A fitted model's guesses for known or invented materials (not simulated directly):

With ML-HSE06 with spin–orbit coupling, we obtain for In₀.₁₂₅Al₀.₈₇₅N/In₀.₃₇₅Al₀.₅Ga₀.₁₂₅N, (0001) orientation, at the in-plane lattice constant of AlN (remark: this method failed a lab check) a band offset VBM(first layer) − VBM(second layer) of -0.7 eV.

Calculations on In₀.₀₆₂₅Ga₀.₉₃₇₅As/MgS, (001) orientation, at the in-plane lattice constant of InP₀.₈₇₅Sb₀.₁₂₅ with ML-HSE06 with spin–orbit coupling (remark: this method failed a lab check) yield a band offset VBM(first layer) − VBM(second layer) of 2.3 eV.

With ML-HSE06 with spin–orbit coupling, we obtain for In0.125Al0.8125Ga0.0625N/Al0.375Ga0.625N on AlN(0001) (remark: this method failed a lab check) a band offset VBM(first layer) − VBM(second layer) of -0.1 eV.

With ML-HSE06 with spin–orbit coupling, we obtain for In₀.₁₂₅Ga₀.₈₇₅P/AlAs₀.₅₆₂₅P₀.₄₃₇₅, (110) orientation, at the in-plane lattice constant of GaAs (remark: this method failed a lab check) a band offset VBM(first layer) − VBM(second layer) of 0.4 eV.

With ML-HSE06 with spin–orbit coupling, we obtain for In₀.₃₁₂₅Ga₀.₆₈₇₅As/Si₀.₉₃₇₅Sn₀.₀₆₂₅, (110) orientation, at the in-plane lattice constant of Ge (remark: this method failed a lab check) a band offset VBM(first layer) − VBM(second layer) of 0.1 eV.

With ML-HSE06 with spin–orbit coupling, we obtain for GaAs₀.₅P₀.₅/AlAs, (110) orientation, at the in-plane lattice constant of GaAs (remark: this method failed a lab check) a band offset VBM(first layer) − VBM(second layer) of 0.4 eV.

With ML-HSE06 with spin–orbit coupling, we obtain for In0.1875Al0.8125P/In0.5Ga0.5As0.875P0.125 on InP(001) (remark: this method failed a lab check) a band offset VBM(first layer) − VBM(second layer) of -0.5 eV.

Calculations on In₀.₈₁₂₅Ga₀.₁₈₇₅As/InAs₀.₁₈₇₅P₀.₈₁₂₅, (001) orientation, at the in-plane lattice constant of In₀.₆₂₅Al₀.₃₇₅As with ML-HSE06 with spin–orbit coupling (remark: this method failed a lab check) yield a band offset VBM(first layer) − VBM(second layer) of 0.4 eV.

Calculations on InP/Al₀.₉₃₇₅Ga₀.₀₆₂₅As₀.₂₅Sb₀.₇₅, (001) orientation, at the in-plane lattice constant of GaP with ML-HSE06 with spin–orbit coupling (remark: this method failed a lab check) yield a band offset VBM(first layer) − VBM(second layer) of -0.9 eV.

Calculations on In₀.₆₂₅Ga₀.₃₇₅Sb/Al₀.₁₈₇₅Ga₀.₈₁₂₅As₀.₇₅P₀.₂₅, (001) orientation, at the in-plane lattice constant of In₀.₅Ga₀.₅P with ML-HSE06 with spin–orbit coupling (remark: this method failed a lab check) yield a band offset VBM(first layer) − VBM(second layer) of 1.5 eV.

Calculations on AlP/Al₀.₁₂₅Ga₀.₈₇₅As₀.₈₇₅P₀.₁₂₅, (110) orientation, at the in-plane lattice constant of Al₀.₇₅Ga₀.₂₅As with ML-HSE06 with spin–orbit coupling (remark: this method failed a lab check) yield a band offset VBM(first layer) − VBM(second layer) of -0.8 eV.

With ML-HSE06 with spin–orbit coupling, we obtain for AlAs₀.₁₂₅Sb₀.₈₇₅/In₀.₅₆₂₅Al₀.₃₁₂₅Ga₀.₁₂₅P, (001) orientation, at the in-plane lattice constant of In₀.₇₅Ga₀.₂₅As (remark: this method failed a lab check) a band offset VBM(first layer) − VBM(second layer) of 0.6 eV.

With ML-HSE06 with spin–orbit coupling, we obtain for In₀.₃₁₂₅Ga₀.₆₈₇₅As/Al₀.₅₆₂₅Ga₀.₄₃₇₅As₀.₆₂₅Sb₀.₃₇₅, (001) orientation, at the in-plane lattice constant of GaAs (remark: this method failed a lab check) a band offset VBM(first layer) − VBM(second layer) of -0.2 eV.

With ML-HSE06 with spin–orbit coupling, we obtain for GaAs₀.₄₃₇₅P₀.₅₆₂₅/Al₀.₄₃₇₅Ga₀.₅₆₂₅Sb, (001) orientation, at the in-plane lattice constant of GaSb (remark: this method failed a lab check) a band offset VBM(first layer) − VBM(second layer) of -0.2 eV.

With ML-HSE06 with spin–orbit coupling, we obtain for Al₀.₇₅Ga₀.₂₅As/GaAs, (110) orientation, at the in-plane lattice constant of Ge (remark: this method failed a lab check) a band offset VBM(first layer) − VBM(second layer) of -0.4 eV.

With ML-HSE06 with spin–orbit coupling, we obtain for Al₀.₃₇₅Ga₀.₆₂₅P/GaP, (001) orientation, at the in-plane lattice constant of In₀.₁₈₇₅Al₀.₈₁₂₅P (remark: this method failed a lab check) a band offset VBM(first layer) − VBM(second layer) of -0.2 eV.